Surrogate-model predictions

| Crystal | Case | Theory | Remark | Result |
|---|---|---|---|---|
| α-quartz SiO2 | Si vacancy paired with Mg on the Si sublattice at nearest-neighbour distance | surrogate HSE06 | shallow levels aren't counted | ε(0/-1) referenced to the valence band edge 2.92 eV |
| zircon, ZrSiO4 | S at a site normally held by O as a nearest neighbour of the Zn_Si substitutional defect | ML-predicted HSE06 | shallow levels aren't counted | +2/0 level relative to the VBM 1.99 eV |